Surrogate-model predictions (not simulated directly):

At the ML model of a dielectric-dependent hybrid with spin–orbit coupling level, the β-AlGaO3/β-Ga2O3 heterojunction on a (010) β-In0.25Ga1.75O3 substrate (remark: this method failed a lab check) shows a valence band offset of β-AlGaO3 with respect to β-Ga2O3 of -0.01 eV.

According to ML-r²SCAN+rVV10, CaIn2Te4 (space group No. 63) has a ħω_p of 0.73 eV.

At the ML-r2SCAN level, Nb5K6 (space group No. 109) (remark: without LO-TO splitting) shows a top zone-centre optical mode of 280 cm⁻¹.

At the ML-r2SCAN level, La4Si3O11 (space group Fdd2) shows an electron band mass of 4.9 m0.

At the ML model of a dielectric-dependent hybrid with spin–orbit coupling level, the LaSc0.75Al0.25O3/CaTi0.5Hf0.5O3 heterojunction on a (001) SrTiO3 substrate (remark: this method failed a lab check) shows a valence band offset of LaAl0.25Sc0.75O3 with respect to CaHf0.5Ti0.5O3 of 0.28 eV.

At the ML-r²SCAN+rVV10 level, Ag4IBr2Cl (space group No. 121) shows an estimated energy gap of 1.47 eV.

At the ML-r²SCAN+U level, the (100) surface of BaCo2Ca2F12 (space group Pn-3) shows a specific surface energy of 0.54 J m⁻².

According to ML-r²SCAN+rVV10, the Nb2Te3 homobilayer (remark: this method failed a lab check) has a work of separation of 0.369 J m⁻².

According to ML-r2SCAN, a Hg3Au3Sc(110) slab (space group No. 107) has a specific surface energy of 0.59 J m⁻².

According to ML-r²SCAN+U, CoGa2TiO6 (space group No. 73) has an electron band mass of 2.11 m0.

At the ML-RPBE level, the (01-12) surface of Al6Zn4Fe2RuRh3 (space group P-3m1) shows a RPBE adsorption energy of Cl of -1.13 eV.

According to ML-r²SCAN+rVV10, the (110) surface of NaLaSn6 (space group Fm-3m) has an electron work function of 3.76 eV.

At the ML-r2SCAN level, Pd2Ge/GaSb(110) shows an interfacial energy γ of 0.51 J m⁻².

According to ML-r2SCAN, paired Au-on-Te and Te-on-Au antisites in petzite Ag3AuTe2 (charge: 0) has an E_f (close antisite pair) of 1.45 eV.

At the ML-r2SCAN level, CaY2TiO6 (space group No. 14) shows a B0 of 158 GPa.

According to ML-r2SCAN, a CrNiBi(210) slab (space group No. 62) has an electron work function of 4.23 eV.

According to ML-HSE06, Ca2LuBiO6 (space group No. 14) has an estimated energy gap of 3.67 eV.

According to ML-r²SCAN+rVV10 with HSE06 band edges, the tetragonal CuInS2(110)/tetragonal CdZnTe2(100) [zincblende (110)] heterojunction has a valence band offset of CuInS2 with respect to CdZnTe2 of -0.15 eV.

According to ML-r2SCAN, Nb2GeC (space group No. 194) has a bulk resistivity at room temperature of 22.7 μΩ-cm.

According to ML-HSE06 with spin–orbit coupling, Zn0.375Mg0.625S/Al0.375Ga0.625N on GaAs(001) (remark: this method failed a lab check) has a conduction band offset of Al0.375Ga0.625N with respect to Zn0.375Mg0.625S of -0.13 eV.

According to ML-r2SCAN, amorphous SiO2/HfO2 with an oxide layer of 75% Ho and 25% Al (remark: a learned potential made the glass; this method failed a lab check; the HfO2 is largely crystalline) has a Vth shift of -0.263 V.

According to ML-r²SCAN+rVV10, SiBr4F (space group No. 14) has an electron band mass of 6.5 m0.

At the ML-HSE06 level, La2EuSc3F18 (space group No. 2) shows an estimated energy gap of 5.11 eV.

At the ML-HSE06 with spin–orbit coupling level, CdS0.375Se0.5625Te0.0625/ZnS on Cd0.5Mg0.5Te(110) (remark: this method failed a lab check) shows a conduction band offset of ZnS with respect to CdS0.375Se0.5625Te0.0625 of 0.05 eV.